{"compound": "HgF2(110) (Fm-3m) deposited on Cu3Au(100) (Pm-3m)", "method": "ML-r²SCAN+rVV10", "remark": "this method failed a lab check", "work per unit area to separate the interface into two free surfaces [J/m^2]": 2.19}
{"compound": "Fm-3m Mg2Sn(111) on I-42d AgAlTe2(103), fit 2", "method": "ML-r²SCAN+rVV10", "remark": "this method failed a lab check", "work per unit area to separate the interface into two free surfaces [J/m^2]": 0.75}
{"compound": "GaGeTe(0001) (R-3m) deposited on LaSb(100) (Fm-3m)", "method": "ML-r²SCAN+rVV10", "remark": "this method failed a lab check", "work per unit area to separate the interface into two free surfaces [J/m^2]": 0.35}
{"compound": "BaB2Se6(001) (Cmce) deposited on Bi2Se3O10(110) (C2/c)", "method": "ML-r²SCAN+rVV10", "remark": "this method failed a lab check", "work per unit area to separate the interface into two free surfaces [J/m^2]": 0.25}
{"compound": "PbTiO3(210) (P4mm) deposited on PtSi(011) (Pnma)", "method": "ML-r²SCAN+rVV10", "remark": "this method failed a lab check", "work per unit area to separate the interface into two free surfaces [J/m^2]": 1.76}
{"compound": "I41/a BaWO4(001) on Fm-3m Cu(100), fit 2", "method": "ML-r²SCAN+rVV10", "remark": "this method failed a lab check", "work per unit area to separate the interface into two free surfaces [J/m^2]": 0.89}
{"compound": "NbP(101) (I41md) deposited on NbP(001) (I41md)", "method": "ML-r²SCAN+rVV10", "remark": "this method failed a lab check", "work per unit area to separate the interface into two free surfaces [J/m^2]": 4.28}
{"compound": "ZrMo2(100) (Fd-3m) deposited on HgCdTe2(001) (P-4m2) [zincblende (100)]", "method": "ML-r²SCAN+rVV10", "remark": "this method failed a lab check", "work per unit area to separate the interface into two free surfaces [J/m^2]": 2.63}
{"compound": "AlF3(10-14) (R-3c) deposited on BaHfN2(001) (P4/nmm)", "method": "ML-r²SCAN+rVV10", "remark": "this method failed a lab check", "work per unit area to separate the interface into two free surfaces [J/m^2]": 0.49}
{"compound": "MoTe2(0001) (P63/mmc) deposited on TaB2(10-11) (P6/mmm)", "method": "ML-r²SCAN+rVV10", "remark": "this method failed a lab check", "work per unit area to separate the interface into two free surfaces [J/m^2]": 0.66}
{"compound": "ZrC(100) (Fm-3m) deposited on TiAlN2(001) (P4/mmm) [rock salt (100)]", "method": "ML-r²SCAN+rVV10", "remark": "this method failed a lab check", "work per unit area to separate the interface into two free surfaces [J/m^2]": 2.39}
{"compound": "CuS2(100) (Pa-3) deposited on BaF2(111) (Fm-3m)", "method": "ML-r²SCAN+rVV10", "remark": "this method failed a lab check", "work per unit area to separate the interface into two free surfaces [J/m^2]": 0.32}
{"compound": "AlGa3N4(010) (Cm) [wurtzite (11-20)] deposited on Ba3SiO5(112) (I4/mcm)", "method": "ML-r²SCAN+rVV10", "remark": "this method failed a lab check", "work per unit area to separate the interface into two free surfaces [J/m^2]": 1.11}
{"compound": "Ni2Si(100) (Pnma) deposited on Mg4Nb2O9(0001) (P-3c1)", "method": "ML-r²SCAN+rVV10", "remark": "this method failed a lab check", "work per unit area to separate the interface into two free surfaces [J/m^2]": 1.43}
{"compound": "In(110) (I4/mmm) deposited on PtS(001) (P42/mmc), coincidence cell 2", "method": "ML-r²SCAN+rVV10", "remark": "this method failed a lab check", "work per unit area to separate the interface into two free surfaces [J/m^2]": 1.40}
{"compound": "In(101) (I4/mmm) deposited on BP(100) (F-43m)", "method": "ML-r²SCAN+rVV10", "remark": "this method failed a lab check", "work per unit area to separate the interface into two free surfaces [J/m^2]": 1.95}
{"compound": "NaBr(110) (Fm-3m) deposited on NbN(10-10) (P-6m2)", "method": "ML-r²SCAN+rVV10", "remark": "this method failed a lab check", "work per unit area to separate the interface into two free surfaces [J/m^2]": 0.34}
{"compound": "Ir(111) (Fm-3m) deposited on ZrTe3(001) (P21/m)", "method": "ML-r²SCAN+rVV10", "remark": "this method failed a lab check", "work per unit area to separate the interface into two free surfaces [J/m^2]": 1.64}
{"compound": "Pt(111) (Fm-3m) deposited on SiGe(110) (F-43m)", "method": "ML-r²SCAN+rVV10", "remark": "this method failed a lab check", "work per unit area to separate the interface into two free surfaces [J/m^2]": 3.99}
{"compound": "Pm-3m RuAl(110) on F-43m GaP(111)B", "method": "ML-r²SCAN+rVV10", "remark": "this method failed a lab check", "work per unit area to separate the interface into two free surfaces [J/m^2]": 2.87}
{"compound": "BeO(0001)A (P63mc) deposited on MoSe2(0001) (P63/mmc)", "method": "ML-r²SCAN+rVV10", "remark": "this method failed a lab check", "work per unit area to separate the interface into two free surfaces [J/m^2]": 0.44}
{"compound": "CuInTe2(001) (I-42d) deposited on K2SO4(001) (Pnma)", "method": "ML-r²SCAN+rVV10", "remark": "this method failed a lab check", "work per unit area to separate the interface into two free surfaces [J/m^2]": 0.16}
{"compound": "CoPt(101) (P4/mmm) deposited on LaSe(100) (Fm-3m)", "method": "ML-r²SCAN+rVV10", "remark": "this method failed a lab check", "work per unit area to separate the interface into two free surfaces [J/m^2]": 2.30}
{"compound": "RuSi(110) (P213) deposited on Cu3NbSe4(110) (P-43m)", "method": "ML-r²SCAN+rVV10", "remark": "this method failed a lab check", "work per unit area to separate the interface into two free surfaces [J/m^2]": 1.42}
{"compound": "HfIr3(100) (Pm-3m) deposited on VIr3(111) (Pm-3m)", "method": "ML-r²SCAN+rVV10", "remark": "this method failed a lab check", "work per unit area to separate the interface into two free surfaces [J/m^2]": 6.45}
{"compound": "NaNO3(0001) (R-3c) deposited on Cs2O(10-14) (R-3m), coincidence cell 2", "method": "ML-r²SCAN+rVV10", "remark": "this method failed a lab check", "work per unit area to separate the interface into two free surfaces [J/m^2]": 0.39}
{"compound": "Fm-3m TaC(100) on Cmcm NbB(010)", "method": "ML-r²SCAN+rVV10", "remark": "this method failed a lab check", "work per unit area to separate the interface into two free surfaces [J/m^2]": 4.17}
{"compound": "ZnS(110) (F-43m) deposited on InGaAs2(001) (P-4m2) [zincblende (100)]", "method": "ML-r²SCAN+rVV10", "remark": "this method failed a lab check", "work per unit area to separate the interface into two free surfaces [J/m^2]": 0.46}
{"compound": "MgO(100) (Fm-3m) deposited on WO3(001) (P4/nmm)", "method": "ML-r²SCAN+rVV10", "remark": "this method failed a lab check", "work per unit area to separate the interface into two free surfaces [J/m^2]": 0.36}
{"compound": "P63/mmc MnSb(10-11) on P6222 MnNi2(10-10)", "method": "ML-r²SCAN+rVV10", "remark": "this method failed a lab check", "work per unit area to separate the interface into two free surfaces [J/m^2]": 3.05}
{"compound": "MoN(10-10) (P63mc) deposited on InGaAs2(100) (P-4m2) [zincblende (110)]", "method": "ML-r²SCAN+rVV10", "remark": "this method failed a lab check", "work per unit area to separate the interface into two free surfaces [J/m^2]": 1.57}
{"compound": "I4/mmm In(101) on R-3m SrZrN2(10-14)", "method": "ML-r²SCAN+rVV10", "remark": "this method failed a lab check", "work per unit area to separate the interface into two free surfaces [J/m^2]": 0.98}